a film of orthorhombic CaAg(010) on tetragonal WSi$_2$(001) was studied in ML-r²SCAN+rVV10 (remark: this method failed a lab check), where its work of separation equals 2.14 J/m². a-Te-Ge (14 at.% Ge, balance Te) was studied in ML-r²SCAN+D3 (remark: a learned potential made the glass), where its formation energy equals 0.09 eV/atom. the Sb(01$\bar{1}$2)/ML MoTe$_2$ contact was studied in ML-r²SCAN+rVV10 with HSE06 band edges (remark: this method failed a lab check), where its electron barrier equals 0.53 eV. Within ML-r²SCAN+U, BaCu2(PSe4)2 (space group P21/c) is found to have a shear modulus of 10.9 GPa. The (001) surface of V4CrIr5 (space group P4/mmm) was studied in ML-DFT-PBEsol, where its work function equals 4.54 eV. Within ML-r²SCAN+rVV10, amorphous gallium indium tungsten oxide (In/(Ga+In+W) = 0.36, W/(Ga+In+W) = 0.23) (remark: a learned potential made the glass) is found to have a formation energy of -2.00 eV/atom. $\mathrm{Al_{Y}}$ in orthorhombic yttrium monoaluminate was studied in ML-r²SCAN with HSE06 band edges (remark: further charges may be stable), where its transition level above valence band (0/-1) equals 6.18 eV. LiNiIn2O6 (space group R3) was studied in ML-r²SCAN+U and HSE06, where its static dielectric constant equals 14.7. a rhombohedral Sr$_3$P$_2$O$_8$(0001)/cubic SrTiO$_3$(110) stack was studied in ML-r²SCAN+rVV10 with HSE06 band edges, where its valence offset (film less substrate) equals 0.42 eV. amorphous Si70Ca14Cu12Zn4 oxide was studied in ML-r²SCAN+rVV10 (remark: a learned potential made the glass), where its formation energy equals -2.86 eV/atom. Co-Y-Nb amorphous alloy (13 at.% Y and 7 at.% Nb, balance Co) was studied in ML-DFT (r2SCAN) (remark: a learned potential made the glass; the modulus is about 15% above a fully relaxed glass's), where its Young's modulus equals 115 GPa. amorphous silicon tantalum zirconium lanthanum oxide (Ta/(Si+Ta+Zr+La) = 0.13, Zr/(Si+Ta+Zr+La) = 0.1, La/(Si+Ta+Zr+La) = 0.09) was studied in ML-DFT (r2SCAN) (remark: a learned potential made the glass), where its static dielectric constant equals 7.36. the GaN–P$_{0.5}$Zr$_{0.5}$O$_{1.64}$N$_{0.41}$ interface was studied in ML-r²SCAN with hybrid band edges (remark: a learned potential made the glass; this method failed a lab check), where its electron barrier equals 2.27 eV. Within ML-DFT (r2SCAN), a (100)-oriented surface of FeZr$_6$C$_3$ (space group P2$_1$/m, monoclinic) is found to have a work function of 3.62 eV. Cu$_2$CdSiS$_4$ (space group Pmn2$_1$, orthorhombic) was studied in ML-DFT (r2SCAN), where its electronic permittivity equals 6.69. La$_2$NiMnO$_6$ (lanthanum nickel manganese oxide) (space group P1, triclinic) was studied in ML-DFT (r2SCAN), where its electron effective mass equals 1.23 electron masses. Within ML-DFT (r2SCAN), LaZr2Pt3Sn2Bi (space group Imm2) is found to have a predicted band gap of 0.80 eV. amorphous niobium germanium oxide (Nb$_{0.94}$Ge$_{0.06}$O$_{2.47}$) was studied in ML-r²SCAN+rVV10 (remark: a learned potential made the glass), where its density equals 4.09 g/cm³. Within ML-DFT (r2SCAN), the (211) surface of BeGaAlO4 (space group Imma) is found to have a surface energy of 1.76 J/m². Within an ML model of a dielectric-dependent hybrid+SOC, Sr0.5Ca0.5SnO3/AgNbO3 on SrZrO3(001) (remark: this method failed a lab check) is found to have a hole barrier from the first layer into the second of -1.34 eV. $\mathrm{V_{O}}^{0}$ in SmDyAl$_2$O$_6$ (space group Pmn2$_1$, orthorhombic) (oxygen-rich environment) was studied in ML-DFT (r2SCAN), where its formation energy equals 7.07 eV. Within ML-r²SCAN+rVV10 with HSE06 band edges, the cubic RuAl(100)/orthorhombic RbO(001) contact (remark: this method failed a lab check) is found to have an electron barrier of 2.70 eV. amorphous Si83Al9Sc8 oxynitride with 9% N was studied in ML-DFT (r2SCAN) (remark: a learned potential made the glass), where its formation energy equals -2.78 eV/atom. Within ML-hybrid DFT (HSE06), $\mathrm{V_{Mg}}$ in MgHg$_3$Se$_4$ (space group I$\bar{4}$2m, tetragonal) (remark: further charges may be stable) is found to have a transition level above valence band (0/-1) of 0.44 eV.